# Neural-network predictions (not simulated directly)

ML-r2SCAN+rVV10 with HSE06 band edges predicts that P4/nmm TaMoN(001) on F-43m CdTe(100) (remark: this method failed a lab check) has an n-type barrier height of 0.0 eV.

ML-r2SCAN+rVV10 with HSE06 band edges predicts that the Pm-3m AuZn (110)/Fd-3m Ge (111) interface (remark: this method failed a lab check) has an n-type barrier height of 0.7 eV.

ML-r2SCAN+rVV10 with HSE06 band edges predicts that the P4/mmm NbIr (101)/Fd-3m C (100) interface (remark: this method failed a lab check) has an n-type barrier height of 4.3 eV.

ML-r2SCAN+rVV10 with HSE06 band edges gives the P6₃/mmc TaS₂ (0001)/R-3 In₆WO₁₂ (11-20) interface (remark: this method failed a lab check) an n-type barrier height of 2.8 eV.

ML-r2SCAN+rVV10 with HSE06 band edges gives Pm-3m ThTe(100) on R-3m B(01-12) (remark: this method failed a lab check) an n-type barrier height of 1.1 eV.

ML-r2SCAN+rVV10 with HSE06 band edges gives Pm-3m HfRu(110) on F-43m CdS(110) (remark: this method failed a lab check) an n-type barrier height of -0.2 eV.

ML-r2SCAN+rVV10 with HSE06 band edges predicts that the I4/mmm Y₂BiO₂ (001)/R-3m TlErS₂ (0001) interface (remark: this method failed a lab check; 4f levels left out) has an n-type barrier height of 0.9 eV.

ML-r2SCAN+rVV10 with HSE06 band edges gives the Pnma SrRuO₃ (010)/C2/m As₂Te₃ (001) interface (remark: this method failed a lab check) an n-type barrier height of 0.2 eV.

ML-r2SCAN+rVV10 with HSE06 band edges predicts that the P-6m2 LiPd (10-11)/P2₁/c TlAsS₂ (001) interface (remark: this method failed a lab check) has an n-type barrier height of 0.7 eV.

ML-r2SCAN+rVV10 with HSE06 band edges gives P63/mmc Ti2AlN(0001) on P-31m CaSb2O6(11-20) (remark: this method failed a lab check) an n-type barrier height of 0.6 eV.

ML-r2SCAN+rVV10 with HSE06 band edges predicts that the Pm-3m LaPd₃ (111)/Pmc2₁ AlInN₂ (010) [wurtzite (10-10)] interface (remark: this method failed a lab check) has an n-type barrier height of 0.9 eV.

ML-r2SCAN+rVV10 with HSE06 band edges gives the I4/mmm WSi₂ (110)/I-42d SiO₂ (100) interface (remark: this method failed a lab check) an n-type barrier height of 3.4 eV.